These calculated values have been blurred a little, so none is exact

wurtzite GaN in P63mc, Cd_Ga substitution beside substitutional beryllium on the gallium sublattice
functional: approximate HSE06
remark: the host may rearrange around Be_Ga–Cd_Ga(+1)
+1/-1 level relative to the VBM: 0.52 eV

α-Al2O3, nearest-neighbor pair of a Cu_i interstitial and C at an O site
functional: approximate HSE06
remark: the host may rearrange around C_O–Cu_i(-3); a level of C_O–Cu_i may be missing
transition level above valence band (-1/-3): 8.29 eV